ML estimates for materials that may not exist (not simulated directly)

We ran ML-r2SCAN+rVV10 on the neutral Se vacancy (V_Se) in Te5Pd2Au2Se5 [C2/m, monoclinic] (Se-rich chemical potentials) and found that its formation energy E_f is 1.12 eV.

When Fm-3m LaMg3(110) on R-3 CaMgC2O6(10-14) is calculated with ML-r2SCAN+rVV10 with HSE06 band edges (remark: this method failed a lab check), the n-type SBH is 1.92 eV.

We ran ML-r2SCAN+rVV10 with HSE06 band edges on the NbS2–WSi2N4 monolayer interface (remark: this method failed a lab check) and found that its n-type SBH is 2.39 eV.

We ran ML-r2SCAN+rVV10 on SrNb2O5 [Cmmm, orthorhombic] and found that its ΔH_f is -3.04 eV/atom.

We ran ML-r2SCAN+rVV10 with HSE06 band edges on the Pt(110) (Fm-3m)/MgCN2(01-12) (R-3m) interface (remark: this method failed a lab check) and found that its n-type SBH is 3.01 eV.

We ran ML-r2SCAN+rVV10 on Ca4PdSe3 [R-3m, rhombohedral] (temperature: 300) and found that its average LTC at 300 K excluding isotope scattering, from r2SCAN Boltzmann transport calculations is 4.3 W/m·K.

When CuAu(101) on GaPO4(01−12) (berlinite structure) is calculated with ML-r2SCAN+rVV10 (remark: this method failed a lab check), the work of separation W_sep is 0.72 J m⁻².

When Mg2TiZn3 [P4/mmm, tetragonal] is calculated with ML-revTPSS, the ΔH_f is -0.12 eV/atom.